crystal & space group & functional & result \\
\hline
RbN$_3$(112) (I4/mcm) on Ca$_4$Bi$_2$O(001) (I4/mmm) & - & ML-r2SCAN+rVV10 with HSE06 band edges & valence offset (film less substrate) -4.07 eV \\
UCr$_3$Na$_4$O$_{14}$ & P$\bar{1}$, no. 2 & ML-HSE06 hybrid DFT & predicted band gap 3.79 eV \\